monoclinic Cu₃Ga₃Te₄Se₂ (No. 5), Y(Cu), in the growth that favours it most; ML-r2SCAN+rVV10 with HSE06 band edges (remark: further charges may be stable); defect formation energy with E_F halfway between the VBM and CBM: 2.88 eV
4H-SiC/amorphous CaGeO₃ interface; ML-r2SCAN with hybrid band edges (remark: a learned potential made the glass; this method failed a lab check); ΔE_c (CaGeO₃ relative to 4H-SiC): -0.06 eV
BaAg4Cd (Cmmm); ML-PBEsol + SOC; electron-phonon resistivity at 300 K: 17.1 micro-ohm cm
orthorhombic Be₄Sn (No. 71), (001)-oriented surface; ML-r2SCAN meta-GGA; electron work function: 4.51 eV
rhombohedral MgInB₆O₁₀ (No. 148), (01-15)-oriented surface, from the bulk band edges; ML-HSE06 hybrid DFT; ionization potential: 5.90 eV
tetragonal ordered AgAl₀.₅Ga₀.₅Se₂ (No. 82); ML-r2SCAN meta-GGA (remark: without LO-TO splitting); ω_max(Γ): 349 cm-1
tetragonal Ti₂BiO (No. 139), (112)-oriented surface; ML-r2SCAN meta-GGA; electron work function: 3.85 eV
trigonal Hf₃C₂V (No. 164), (01-12)-oriented surface; ML-r2SCAN meta-GGA; electron work function: 3.75 eV
cubic Mn (No. 213), dilute limit of Pd doping; ML-r2SCAN meta-GGA; solution energy E_sol (elemental solute reference): -0.67 eV
NiMnSb(111)/Dy(0001); ML-r2SCAN+rVV10 (remark: this method failed a lab check); ideal work of separation: 3.16 J m⁻²
amorphous Sc48Sb40Ti12 oxide; ML-HSE06 hybrid DFT (remark: a learned potential made the glass); predicted band gap including tail states: 4.28 eV
Ca2LaZn (I4/mmm), Ca and Zn on each other's sites, charge: 0; ML-r2SCAN meta-GGA; formation energy of a close antisite pair: 1.19 eV
tetragonal Ba₃TiTe₅ (No. 140); ML-r2SCAN+rVV10 (remark: without LO-TO splitting); ω_max(Γ): 299 cm-1
monoclinic Ga₂Al₂SnSb₂Te (No. 5); ML-r2SCAN meta-GGA; electronic dielectric permittivity ε_el (r2SCAN meta-GGA): 12.7
P42/mnm MoO2(100) on Cmcm MgTi2O5(110); ML-r2SCAN+rVV10 (remark: this method failed a lab check); ideal work of separation: 0.90 J m⁻²
monoclinic K₃ZnCl₆ (No. 14); ML-r2SCAN meta-GGA; predicted bandgap: 0.00 eV
GaSb/AlₓGa₁₋ₓAs (x = 0.1875) heterostructure (substrate: GaAs(110)); ML-HSE06 + SOC (remark: this method failed a lab check); valence band offset (GaSb relative to Al₀.₁₈₇₅Ga₀.₈₁₂₅As): 1.30 eV
Bi (R-3m), dilute Ge solute; ML-r2SCAN+rVV10; solution energy E_sol (elemental solute reference): 0.67 eV
cubic ScAg₅ (No. 202); ML-r2SCAN meta-GGA; E_form: -0.08 eV atom⁻¹
Ag(100)–ML MoSi₂N₄ interface; ML-r2SCAN+rVV10 with HSE06 band edges (remark: this method failed a lab check); electron Schottky barrier: 0.09 eV
monoclinic Sc₆SbS₅ (No. 12); ML-r2SCAN+rVV10; modulus of elasticity in shear: 57 GPa
hexagonal Ti₃Al₃RhAu₂ (No. 189); ML-r2SCAN meta-GGA; modulus of elasticity in shear: 65 GPa
crystalline Ni₃W/amorphous HfO₂ stack, interfacial oxygen 7 nm⁻²; ML-r2SCAN meta-GGA (remark: a learned potential made the glass; this method failed a lab check); WF_eff: 5.03 eV
triclinic Hg₈Cd₃MnTe₁₂ (No. 1); ML-HSE06 hybrid DFT; predicted bandgap: 0.61 eV
Ir(111)/Ta₂N(11-2-1); ML-r2SCAN+rVV10 (remark: this method failed a lab check); ideal work of separation: 5.50 J m⁻²
Mo3P on c-BN(001); ML-r2SCAN with HSE06 band edges (remark: this method failed a lab check); electron Schottky barrier: 3.41 eV
orthorhombic ordered Ba₀.₅Sr₀.₅ZnS₂ (No. 74), (121)-oriented surface, from the bulk band edges; ML-HSE06 hybrid DFT; ionization potential: 5.46 eV
Ga(010)/α-MoB-type WB(112) interface; ML-r2SCAN+rVV10 (remark: this method failed a lab check); ideal work of separation: 2.49 J m⁻²
Cd(0001) on ZrSiO4(100) (zircon structure); ML-r2SCAN+rVV10 with HSE06 band edges; electron Schottky barrier: 1.45 eV
monoclinic La₂PdAg (No. 11); ML-r2SCAN meta-GGA; E_form: -0.54 eV atom⁻¹
Ag2RhSiSe5 (P21); ML-r2SCAN+rVV10; predicted bandgap: 0.00 eV
TlCl(110)/Cu₃NbS₄(110), coincidence cell 3; ML-r2SCAN+rVV10 (remark: this method failed a lab check); ideal work of separation: 0.66 J m⁻²